Rough figures, taken from calculations and perturbed at random.

Evaluating the transition level below conduction band (+1/0) for a complex of a C dopant on a Si site and a P dopant on a Si site (C$_\text{Si}$–P$_\text{Si}$) in zincblende Si$_{0.5}$Ge$_{0.5}$ (compositionally ordered alloy) (remark: C_Si–P_Si(+1) can rearrange into a lower defect; C_Si–P_Si(0) can rearrange into a lower defect; at or just beyond a band edge in HSE06) with approximate HSE06 gives 0.01 eV.
The approximate HSE06 transition level below conduction band (+1/0) for a complex of an Al dopant on a Ga site and the N vacancy (Al$_\text{Ga}$–V$_\text{N}$) in wurtzite GaN is about -0.2 eV.
This section concerns a complex of a Ge dopant on a Zr site and the Zr vacancy (Ge$_\text{Zr}$–V$_\text{Zr}$) in monoclinic ZrO$_2$ (P2$_1$/c, no. 14) (remark: the host may rearrange around Ge_Zr–v_Zr(0); the host may rearrange around Ge_Zr–v_Zr(-2)), whose transition level below conduction band (0/-2) in approximate HSE06 is 3.06 eV.
Note on a complex of a C dopant on a N site and a Sn dopant on a Ga site (C$_\text{N}$–Sn$_\text{Ga}$) in wurtzite GaN: transition level below conduction band (+1/0) with approximate HSE06 is 3.2 eV.
Note on a vacancy of Ge next to interstitial H in α-quartz GeO2 (P3121) (remark: v_Ge–H_i can rearrange into a lower defect): transition level below conduction band (0/-1) with approximate HSE06 is about 2.0 eV.
The predicted transition level below conduction band (+2/+1) for a Ti dopant on a Hf site (Ti$_\text{Hf}$) in ordered Hf$_{0.5}$Zr$_{0.5}$O$_2$ (Pc, no. 7, compositionally ordered alloy) (remark: the host may rearrange around Ti_Hf(+2)), using approximate HSE06, is about 5.2 eV.
Using approximate HSE06, we find that the transition level below conduction band (+2/-1) for a complex of an Al dopant on a La site and a N dopant on an O site (Al$_\text{La}$–N$_\text{O}$) in hexagonal La$_2$O$_3$ is 2.76 eV.
As for Ga on Mg's site next to Na on Mg's site in MgO (Fm-3m), the transition level below conduction band (0/-2) with approximate HSE06 comes out at 0.24 eV.
The entry for Mg on Ga's site in wurtzite GaN (P63mc) records the approximate HSE06 transition level below conduction band (0/-1) as about 3.07 eV.
With the approximate HSE06 functional, the transition level below conduction band (+1/0) for C on N's site next to Hf on Al's site in wurtzite AlN (P63mc) works out to 4.80 eV.
Within approximate HSE06, the transition level below conduction band (+1/0) for a complex of a C dopant on an O site and a Fe dopant on a Ga site (C$_\text{O}$–Fe$_\text{Ga}$) in β-Ga$_2$O$_3$ (C2/m, no. 12) comes to 1.3 eV.
In this work, the transition level below conduction band (0/-1) for a complex of a Cl dopant on a S site and a Ti dopant on a Mo site (Cl$_\text{S}$–Ti$_\text{Mo}$) in 2H-MoS$_2$ at the approximate HSE06 level is about 1.1 eV.
Approximate HSE06 puts the transition level below conduction band (+2/0) for a complex of a F dopant on an O site and a Sn dopant on an In site (F$_\text{O}$–Sn$_\text{In}$) in ZnGaInO$_4$ (P2/m, no. 10, compositionally ordered alloy) (remark: at or just beyond a band edge in HSE06) at 0.1 eV.
Here the transition level below conduction band (0/-1) for a complex of a Hf dopant on a Si site and F at an interstitial site (Hf$_\text{Si}$–F$_\text{i}$) in α-quartz SiO$_2$ (P3$_2$21, no. 154) (remark: the host may rearrange around Hf_Si–F_i(0); Hf_Si–F_i can rearrange into a lower defect) is given by approximate HSE06 as about 5.9 eV.
